# Machine-learning estimates for possibly hypothetical materials (not calculations)

Mn2Se9 (space group #15), (11-1) face, from the bulk band edges / ML-r2SCAN+rVV10 / ionisation energy 5.19 eV
La2MgSc2Mn (space group #38) / ML-r²SCAN / intraband plasma frequency 1.71 eV
Sc (space group #194), Sb at infinite dilution / ML-r²SCAN / heat of solution with respect to the pure elemental solute -2.09 eV
Mg2In2B4O11 (space group Pmn21), temperature: 300 / ML-r²SCAN / mean κ_lat at 300 K with no phonon–isotope scattering (r2SCAN phonon BTE) 6.6 W/(m·K)